Values estimated by a neural network for possibly hypothetical materials

crystal & space group & theory & smallest intraband plasma frequency [eV] \\
\hline
Sm$_3$LaSb$_2$ & Immm & ML-r²SCAN+rVV10 & 2.4 \\
BaPt2Ga3 & Cmcm & ML-r²SCAN & 3.1 \\
LaZn & P6$_3$/mmc & ML-r²SCAN+rVV10 & 3.0 \\
Pd5LaAs & P4/mmm & ML-r²SCAN & 3.1 \\